Surrogate-model predictions

At the surrogate r2SCAN+rVV10 level, Ir₄Si₅ (001) [P2₁/m] on Nb₂C (011) [Pnma] shows a work of separation of 3.53 J/m².

At the surrogate r2SCAN+rVV10 level, RbLuS₂ (101̄4) [R3̄m] on Bi₂Te₃ (0001) [R3̄m] shows a work of separation of 0.32 J/m².

According to surrogate r2SCAN+rVV10, Pca21 ZrO2(100) on I4/mmm Ba4As2O(001) has a work of separation of 1.09 J/m².

According to surrogate r2SCAN+rVV10, YPt₂ (110) [Fd3̄m] on MoO₂ (100) [P4₂/mnm] has a work of separation of 2.6 J/m².

According to surrogate r2SCAN+rVV10, Mg₂NF (101) [I4₁/amd] on SiGe (110) [F4̄3m] has a work of separation of 0.76 J/m².

According to surrogate r2SCAN+rVV10, TmAu (110) [Pm3̄m] on InP (110) [F4̄3m] (remark: this method failed a lab check: work of separation) has a work of separation of 1.83 J/m².

At the surrogate r2SCAN+rVV10 level, CoB (210) [Pnma] on Bi₂In₄S₉ (100) [P2₁/m] (remark: this method failed a lab check: work of separation) shows a work of separation of 0.96 J/m².

According to surrogate r2SCAN+rVV10, RbCaF₃ (110) [Pm3̄m] on GaAs (110) [F4̄3m] has a work of separation of 0.67 J/m².

At the surrogate r2SCAN+rVV10 level, OsAl₂ (001) [I4/mmm] on MgV₂O₆ (001) [C2/m] shows a work of separation of 2.17 J/m².

According to surrogate r2SCAN+rVV10, Pd₄Se (100) [P4̄2₁c] on Cr₂AlC (0001) [P6₃/mmc] has a work of separation of 5.16 J/m².

At the surrogate r2SCAN+rVV10 level, P6/mmm LaZn5(0001) on I4/mmm Mn2Au(110) shows a work of separation of 2.7 J/m².

According to surrogate r2SCAN+rVV10, YSi (111) [Cmcm] on MoSe₂ (0001) [P6₃/mmc] (remark: this method failed a lab check: work of separation) has a work of separation of 0.6 J/m².

According to surrogate r2SCAN+rVV10, ScRh₃ (111) [Pm3̄m] on ScNi₂ (111) [Fd3̄m] has a work of separation of 4.27 J/m².

At the surrogate r2SCAN+rVV10 level, Ti₃AlC (111) [Pm3̄m] on WSi₂ (101) [I4/mmm] shows a work of separation of 3.95 J/m².

According to surrogate r2SCAN+rVV10, BaCu₄S₃ (010) [Cmcm] on LiBr (100) [Fm3̄m] has a work of separation of 0.38 J/m².

According to surrogate r2SCAN+rVV10, Zr₃AlN (010) [Cmcm] on FeAl₆ (100) [Cmcm] has a work of separation of 3.49 J/m².

At the surrogate r2SCAN+rVV10 level, PtSn₂ (110) [Fm3̄m] on CaBr₂ (100) [Pnnm] (remark: this method failed a lab check: work of separation) shows a work of separation of 0.23 J/m².

According to surrogate r2SCAN+rVV10, P-3m1 Ta2C(0001) on Pm-3m LuPd(100) has a work of separation of 3.73 J/m².

According to surrogate r2SCAN+rVV10, FePt (001) [P4/mmm] on Ni₃B (011) [Pnma] has a work of separation of 4.33 J/m².

At the surrogate r2SCAN+rVV10 level, GaAs (111)B [F4̄3m] on Ag₂BaSnS₄ (100) [I222] shows a work of separation of 0.68 J/m².

At the surrogate r2SCAN+rVV10 level, P-3m1 Co2AlSi2(11-20) on P6/mmm NbAu2(10-10) shows a work of separation of 4.1 J/m².

At the surrogate r2SCAN+rVV10 level, SiC (110) [F4̄3m] on As₂Se₃ (010) [P2₁/c] shows a work of separation of 1.37 J/m².

At the surrogate r2SCAN+rVV10 level, Dy (101̄0) [P6₃/mmc] on Co₂Si (101) [Pnma] shows a work of separation of 3.89 J/m².

According to surrogate r2SCAN+rVV10, Cmcm VB(010) on R-3m Y2C(0001) has a work of separation of 3.36 J/m².

According to surrogate r2SCAN+rVV10, RbNdO₂ (101̄4) [R3̄m] on ZnS (110) [F4̄3m] has a work of separation of 0.6 J/m².

According to surrogate r2SCAN+rVV10, RbAlF₄ (001) [P4/mbm] on CdSe (112̄0) [P6₃mc] has a work of separation of 0.15 J/m².

According to surrogate r2SCAN+rVV10, Pnma Ru2Si(001) on Pm-3m RuAl(100) has a work of separation of 5.01 J/m².

According to surrogate r2SCAN+rVV10, Pd₄S (100) [P4̄2₁c] on GdScO₃ (110) [Pnma] (remark: this method failed a lab check: work of separation) has a work of separation of 1.73 J/m².

According to surrogate r2SCAN+rVV10, Hf (0001) [P6₃/mmc] on Cu₂MgSiSe₄ (010) [Pmn2₁] (remark: this method failed a lab check: work of separation) has a work of separation of 2.29 J/m².

According to surrogate r2SCAN+rVV10, R-3 Ba2BiSbO6(10-11) on R-3m RbTmO2(0001) has a work of separation of 0.78 J/m².

According to surrogate r2SCAN+rVV10, YPt₂ (110) [Fd3̄m] on Y₂BiO₂ (101) [I4/mmm] has a work of separation of 1.86 J/m².

At the surrogate r2SCAN+rVV10 level, Mo₂N (100) [I4₁/amd] on CoAl (110) [Pm3̄m] shows a work of separation of 3.55 J/m².